To the reader: each result here is what a machine-learned model estimates the named functional would give, not a calculation or measurement. Some random noise has been added.

Based on surrogate r²SCAN+rVV10, the relaxed separation work (lower of the values for leaving the impurity on the film or on the substrate) for the Cu3Au(111)-on-Ni2Si(101) (Co2Si type) interface carrying Ti at a dose of 1.4e15 cm^-2 (remark: this method has passed no lab check, and failed one on pairs that react) is estimated at about 4.1 J/m^2.
Entry for a film of NiAl(110) on Ti5Si3(10-10) (Mn5Si3 type) with S at 13.2 atoms per nm² at the interface (remark: this method has passed no lab check, and failed one on pairs that react): surrogate r²SCAN+rVV10 relaxed film-substrate work of separation = 2.3 J/m^2.
For the film-substrate work of separation (including relaxation, with the impurity remaining on the surface where it is more stable) for the Cu(111)/TiSi-terminated Ti5Si3(0001) (Mn5Si3 type) stack with an amount of S equivalent to 1/4 ML between the layers (remark: not checked against measurements), the surrogate r²SCAN value is 1.03 J/m^2.
Q: What is the surrogate r²SCAN+rVV10 relaxed work of separation (cost per unit area of detaching the film, with the impurity on the more favourable face) for an overlayer of Ru(0001) on MoO3(100) (molybdite type) with 1/3 ML of S at the buried interface (remark: this method failed a lab check: a work of adhesion's change between two substrates)? A: 0.6 J/m^2.
As for the Cu(111)-on-Ta2C(01-12) (anti-CdI2 type) interface carrying an amount of C equivalent to 3/4 ML (remark: not checked against measurements), the work of adhesion (energy per area to part the interface into relaxed surfaces, leaving the impurity where the energy is lower) with surrogate r²SCAN comes out at 2.2 J/m^2.
We report the surrogate r²SCAN+rVV10 work of separation for Sb(0001) on MoO2(010) (tugarinovite type) with 1.29 ML of O between them (remark: this method has passed no lab check, and failed one on pairs that react) as 0.7 J/m^2.
Applied to ZnO(10-10) (wurtzite type) covered first with a sheet density of 1.3e15 B atoms per cm² and then with Sb(0001) (remark: not checked against measurements), surrogate r²SCAN gives the separation energy per unit area (after relaxation, impurity kept on the side that minimizes the energy) as about 1.14 J/m^2.
Evaluating the relaxed separation work for CoAl(110) in contact with TiC(001) (rock salt type) across an interface containing C impurities at 1.2e15 cm⁻² (remark: not checked against measurements) with surrogate r²SCAN gives 2.6 J/m^2.
In surrogate r²SCAN+rVV10, the relaxed work of adhesion associated with an interface holding O at a coverage of 1/3 ML between Al3Sc(111) and B-terminated HfB2(0001) (aluminium diboride type) (remark: this method has passed no lab check, and failed one on pairs that react) is 2.4 J/m^2.
Turning to Ru(0001) on YF3(001) (β-YF3 type) with F at 2/3 monolayer coverage between them (remark: this method failed a lab check: a work of adhesion's change between two substrates), the surrogate r²SCAN+rVV10 relaxed separation work amounts to about 0.8 J/m^2.
Result for Sn(100) deposited over Si at a coverage of 0.83 ML on YF3(010) (β-YF3 type) (remark: this method failed a lab check: a work of adhesion's change between two substrates), surrogate r²SCAN+rVV10 level, impurity-modified work of separation: 0.2 J/m^2.
Estimated impurity-modified work of separation for the Cu(001)/V-terminated V2AlC(0001) (211 MAX type) interface after the addition of S at a dose of 1.2e15 cm^-2 (remark: this method has passed no lab check, and failed one on pairs that react) (surrogate r²SCAN+rVV10): 1.34 J/m^2.
[surrogate r²SCAN+rVV10] The interfacial work of separation (both surfaces relaxed, impurity retained by the one that binds it more strongly) for the Os(0001)/NiGe(111) (MnP type) boundary decorated with 3.3 Cl atoms per square nanometre (remark: this method has passed no lab check, and failed one on pairs that react) is 1.18 J/m^2.
Turning to Sr-terminated SrSnO3(010) (orthorhombic perovskite type) covered first with an amount of Mg equivalent to 0.20 ML and then with Ru(0001) (remark: this method failed a lab check: a work of adhesion's change between two substrates), the surrogate r²SCAN+rVV10 relaxed work of separation (cost per unit area of detaching the film, with the impurity on the more favourable face) amounts to 1.6 J/m^2.
Within the surrogate r²SCAN approximation, the relaxed film-substrate work of separation for the interface between Cr(110) and Pd2Si(10-11) (Fe2P type) containing Cl at 3.5 atoms per nm² (remark: not checked against measurements) takes the value 1.17 J/m^2.
